{"compound": "BaFe2Sn2", "space_group": "Pmmn", "method": "ML-r²SCAN", "electrical resistivity times electron MFP [×10⁻¹⁶ Ω m²]": 34.5}
{"compound": "PtSn3Ga3Ge2", "space_group": "P-62m", "method": "ML-r²SCAN", "electrical resistivity times electron MFP [×10⁻¹⁶ Ω m²]": 14.2}
{"compound": "Mn15Nb10V3Sn2", "space_group": "C2", "method": "ML-r²SCAN", "electrical resistivity times electron MFP [×10⁻¹⁶ Ω m²]": 33.0}
{"compound": "Zr2CuAuIr2Al2", "space_group": "P-4m2", "method": "ML-r²SCAN", "electrical resistivity times electron MFP [×10⁻¹⁶ Ω m²]": 14.2}
{"compound": "Eu2Co12P7", "space_group": "P-6", "method": "ML-r²SCAN", "electrical resistivity times electron MFP [×10⁻¹⁶ Ω m²]": 39.2}
{"compound": "Sc14YGa", "space_group": "P4/mmm", "method": "ML-r²SCAN", "electrical resistivity times electron MFP [×10⁻¹⁶ Ω m²]": 32.6}
{"compound": "Al9ZnGa4Au7", "space_group": "Cm", "method": "ML-r²SCAN", "electrical resistivity times electron MFP [×10⁻¹⁶ Ω m²]": 14.6}
{"compound": "Pd2NiY6", "space_group": "P-31m", "method": "ML-r2SCAN+rVV10", "electrical resistivity times electron MFP [×10⁻¹⁶ Ω m²]": 25.0}
{"compound": "Ca2LaAg2", "space_group": "P4/mbm", "method": "ML-r²SCAN", "electrical resistivity times electron MFP [×10⁻¹⁶ Ω m²]": 25.2}
{"compound": "LaAc3Ca3", "space_group": "R-3", "method": "ML-r²SCAN", "electrical resistivity times electron MFP [×10⁻¹⁶ Ω m²]": 39.9}
{"compound": "ZrSi5Ge", "space_group": "P4/mmm", "method": "ML-r²SCAN", "electrical resistivity times electron MFP [×10⁻¹⁶ Ω m²]": 13.4}
{"compound": "CaPtAl3", "space_group": "Cmcm", "method": "ML-r²SCAN", "electrical resistivity times electron MFP [×10⁻¹⁶ Ω m²]": 19.5}
{"compound": "Ti3Cr2Co2Ir5", "space_group": "R3m", "method": "ML-r²SCAN", "electrical resistivity times electron MFP [×10⁻¹⁶ Ω m²]": 25.4}
{"compound": "Ba2Zn4Rh3Al", "space_group": "P-4m2", "method": "ML-r²SCAN", "electrical resistivity times electron MFP [×10⁻¹⁶ Ω m²]": 20.8}
{"compound": "V2CoGe2Rh5", "space_group": "Cm", "method": "ML-r²SCAN", "electrical resistivity times electron MFP [×10⁻¹⁶ Ω m²]": 22.5}
{"compound": "U3Fe6Ge2", "space_group": "Im-3m", "method": "ML-r²SCAN", "electrical resistivity times electron MFP [×10⁻¹⁶ Ω m²]": 20.4}
{"compound": "Sc4PtGa3", "space_group": "I4/mmm", "method": "ML-r²SCAN", "electrical resistivity times electron MFP [×10⁻¹⁶ Ω m²]": 21.9}
{"compound": "BiAgAsO6", "space_group": "P-31c", "method": "ML-r²SCAN", "electrical resistivity times electron MFP [×10⁻¹⁶ Ω m²]": 44.1}
{"compound": "La2Ni4ZnSi3", "space_group": "P-4m2", "method": "ML-r²SCAN", "electrical resistivity times electron MFP [×10⁻¹⁶ Ω m²]": 13.5}
{"compound": "Ti2IrZn3", "space_group": "P63/mmc", "method": "ML-r²SCAN", "electrical resistivity times electron MFP [×10⁻¹⁶ Ω m²]": 16.4}
{"compound": "Sr3Mg3In8", "space_group": "P-3m1", "method": "ML-r²SCAN", "electrical resistivity times electron MFP [×10⁻¹⁶ Ω m²]": 24.1}
{"compound": "Sr2Sc2Al", "space_group": "C2/m", "method": "ML-r²SCAN", "electrical resistivity times electron MFP [×10⁻¹⁶ Ω m²]": 48.7}
{"compound": "Ca3Li4Zn4", "space_group": "Immm", "method": "ML-r²SCAN", "electrical resistivity times electron MFP [×10⁻¹⁶ Ω m²]": 14.1}
{"compound": "Y6In2Ga", "space_group": "P-62m", "method": "ML-r²SCAN", "electrical resistivity times electron MFP [×10⁻¹⁶ Ω m²]": 32.4}
{"compound": "Zr3Ti3SiBi2", "space_group": "P-62m", "method": "ML-r²SCAN", "electrical resistivity times electron MFP [×10⁻¹⁶ Ω m²]": 65}
{"compound": "FePd6Cu5", "space_group": "Cmmm", "method": "ML-r²SCAN", "electrical resistivity times electron MFP [×10⁻¹⁶ Ω m²]": 15.3}
{"compound": "Ca6Ni2Cu", "space_group": "Immm", "method": "ML-r²SCAN", "electrical resistivity times electron MFP [×10⁻¹⁶ Ω m²]": 28.6}
{"compound": "Ca5Sn3O", "space_group": "I4/mcm", "method": "ML-r²SCAN", "electrical resistivity times electron MFP [×10⁻¹⁶ Ω m²]": 41.7}
{"compound": "La2PdGa10", "space_group": "I4/mmm", "method": "ML-r²SCAN", "electrical resistivity times electron MFP [×10⁻¹⁶ Ω m²]": 27.2}
{"compound": "Sr3In2Sn8Pd9Rh6", "space_group": "R3", "method": "ML-r²SCAN", "electrical resistivity times electron MFP [×10⁻¹⁶ Ω m²]": 25.3}
{"compound": "Hf2Zr3NbN6", "space_group": "C2/m", "method": "ML-r²SCAN", "electrical resistivity times electron MFP [×10⁻¹⁶ Ω m²]": 10.5}
{"compound": "In5NiPd6", "space_group": "Immm", "method": "ML-r²SCAN", "electrical resistivity times electron MFP [×10⁻¹⁶ Ω m²]": 12.2}